Machine-learning estimates, not calculations

{"formula": "bixbyite In2O3", "case": "substitutional N on the O sublattice paired with interstitial K", "xc": "ML-predicted HSE06", "fixed-charge binding energy (q = +3) [eV]": -0.53}
{"formula": "zinc-blende GaAs", "case": "nearest-neighbour pair of F substituting for As and a single O atom replacing As", "xc": "ML-HSE06", "binding energy when E_F lies at the valence band's top [eV]": 0.12}
{"formula": "hafnon (HfSiO4)", "case": "Y substituting for Hf directly beside a vacancy left by a missing Hf atom", "xc": "surrogate HSE06", "binding energy (positive if they attract) (Y_Hf(-1) + v_Hf(+2) → Y_Hf–v_Hf(+1)) [eV]": 0.45}
{"formula": "α-quartz SiO2", "case": "scandium substituting for silicon paired with a sodium atom at an interstitial site", "xc": "ML-estimated HSE06", "pair binding energy at total charge -2 [eV]": 0.07}
{"formula": "beta-Ga2O3", "case": "Ca_Ga-W_Ga pair", "xc": "ML-HSE06", "pair binding energy (Ca_Ga(-1) + W_Ga(+1) → Ca_Ga–W_Ga(0)) [eV]": 0.51}
{"formula": "ceria (CeO2)", "sg": "Fm-3m", "case": "Y on the Ce sublattice adjacent to substitutional Ge on the Ce site", "xc": "surrogate HSE06", "fixed-charge binding energy (q = -1) [eV]": 0.27}
{"formula": "zinc-blende AlAs", "case": "C on As's site next to Ca on Al's site", "xc": "ML-HSE06", "binding energy associated with C_As(-1) + Ca_Al(0) → C_As–Ca_Al(-1) [eV]": 0.42}
{"formula": "alpha-quartz GeO2", "sg": "P3121", "case": "Si at an O site paired with W at a Ge site", "xc": "ML-predicted HSE06", "binding energy (positive if they attract) (Fermi level at the conduction band's bottom) [eV]": 1.59}